Estimated by a model fitted to DFT

formula  functional  remark  work of separation (WoS) [J/m²]
MgMoN2(0001) covered by MnTiO3(0001)  ML-estimated r2SCAN+rVV10  -  2.91
NbTe2(20-1) covered by Ir4Si5(10-1)  ML-estimated r2SCAN+rVV10  -  1.08
Ge2As2Te5(0001) covered by ferroelectric orthorhombic HfO2(100)  ML-estimated r2SCAN+rVV10  -  0.43
LiI(110) covered by TaMoN(001)  ML-estimated r2SCAN+rVV10  this method failed a lab check: work of separation  0.44
BaHI(001) covered by YMg(100)  ML-estimated r2SCAN+rVV10  this method failed a lab check: work of separation  0.5
BeSe(111)A covered by Fe3Al(111)  ML-estimated r2SCAN+rVV10  this method failed a lab check: work of separation  1.79
I4/mcm Ta2Si(112) on P63/mcm Ta5N6(0001)  ML-estimated r2SCAN+rVV10  -  3.91
SrMg2Sb2(0001) covered by MgB9N(0001)  ML-estimated r2SCAN+rVV10  -  0.94
ThN(111) covered by TiTc(100)  ML-estimated r2SCAN+rVV10  -  4.49
YPtSb(110) covered by HoHg(110)  ML-estimated r2SCAN+rVV10  this method failed a lab check: work of separation  2.11
hexagonal NbN(10-10) covered by Ti2O3(11-20)  ML-estimated r2SCAN+rVV10  -  2.47
Pmmn Cu3Ge(001) on R-3m RbHoS2(10-11)  ML-estimated r2SCAN+rVV10  this method failed a lab check: work of separation  0.72